R-3m MgB9N(0001) on C2/m CoGe(100) / ML-r2SCAN+rVV10 (remark: this method failed a lab check) / work of separation W_sep: 3.1 J m-2
orthorhombic Y4C5(010)/β-Mg2Si(111) stack / ML-r2SCAN+rVV10 (remark: this method failed a lab check) / work of separation W_sep: 1.6 J m-2
Fm-3m BaTe(100) on Cmcm SrSn(001), fit 2 / ML-r2SCAN+rVV10 (remark: this method failed a lab check) / work of separation W_sep: 0.6 J m-2
hexagonal BaNiO3(11-20)/tetragonal BaTiO3(100) stack / ML-r2SCAN+rVV10 (remark: this method failed a lab check) / work of separation W_sep: 1.6 J m-2
monoclinic Ni3Sn4(001)/hexagonal Sc5Ge3(10-10) stack / ML-r2SCAN+rVV10 (remark: this method failed a lab check) / work of separation W_sep: 2.6 J m-2
hexagonal WSe2(0001)/monoclinic TiO(20-1) stack / ML-r2SCAN+rVV10 (remark: this method failed a lab check) / work of separation W_sep: 1.0 J m-2
rhombohedral KErTe2(10-14)/hexagonal WN(10-10) stack / ML-r2SCAN+rVV10 (remark: this method failed a lab check) / work of separation W_sep: 0.7 J m-2
monoclinic V2O5(001)/trigonal SiO2(01-11) stack / ML-r2SCAN+rVV10 (remark: this method failed a lab check) / work of separation W_sep: 0.7 J m-2
Fm-3m PtIn2(111) on Fm-3m Co2MnSn(111) / ML-r2SCAN+rVV10 (remark: this method failed a lab check) / work of separation W_sep: 3.1 J m-2
orthorhombic NiSi(001)/monoclinic ZrO2(110) stack, lattice match 2 / ML-r2SCAN+rVV10 (remark: this method failed a lab check) / work of separation W_sep: 1.8 J m-2
cubic CdS(110)/hexagonal In2Se3(10-10) stack / ML-r2SCAN+rVV10 (remark: this method failed a lab check) / work of separation W_sep: 0.6 J m-2
defect chalcopyrite ZnAl2Se4(100)/tetragonal PbTiO3(100) stack / ML-r2SCAN+rVV10 (remark: this method failed a lab check) / work of separation W_sep: 0.3 J m-2
hexagonal NbSe2(0001)/hexagonal SrAg5(10-10) stack / ML-r2SCAN+rVV10 (remark: this method failed a lab check) / work of separation W_sep: 1.6 J m-2
trigonal PtSe2(0001)/orthorhombic BaSiN2(010) stack / ML-r2SCAN+rVV10 (remark: this method failed a lab check) / work of separation W_sep: 0.6 J m-2
tetragonal Sr2ZnN2(001)/cubic BaZrO3(110) stack / ML-r2SCAN+rVV10 (remark: this method failed a lab check) / work of separation W_sep: 0.8 J m-2
R-3m Cs2O(0001) on Fd-3m Ti2C(110), fit 3 / ML-r2SCAN+rVV10 (remark: this method failed a lab check) / work of separation W_sep: 0.5 J m-2
tetragonal WSi2(110)/tetragonal Sm2O2Te(102) stack / ML-r2SCAN+rVV10 (remark: this method failed a lab check) / work of separation W_sep: 1.2 J m-2
monoclinic Cu2GeS3(010)/tetragonal Dy2O2Te(102) stack / ML-r2SCAN+rVV10 (remark: this method failed a lab check) / work of separation W_sep: 0.9 J m-2
Cmcm ZrGe2(010) on P63/mmc CuAlO2(11-20) / ML-r2SCAN+rVV10 (remark: this method failed a lab check) / work of separation W_sep: 1.7 J m-2
cubic RbBr(100)/orthorhombic AuSn4(010) stack / ML-r2SCAN+rVV10 (remark: this method failed a lab check) / work of separation W_sep: 0.3 J m-2
cubic Cs2TeBr6(111)/trigonal SrZnO2(01-12) stack / ML-r2SCAN+rVV10 (remark: this method failed a lab check) / work of separation W_sep: 0.5 J m-2
antiperovskite Ti3InN(111)/hexagonal Mo2GaC(0001) stack, lattice match 2 / ML-r2SCAN+rVV10 (remark: this method failed a lab check) / work of separation W_sep: 5.3 J m-2
rhombohedral TlErS2(0001)/bcc V(100) stack / ML-r2SCAN+rVV10 (remark: this method failed a lab check) / work of separation W_sep: 1.1 J m-2
C2/m NbSb2(10-1) on P-421m BaS3(001) / ML-r2SCAN+rVV10 (remark: this method failed a lab check) / work of separation W_sep: 0.5 J m-2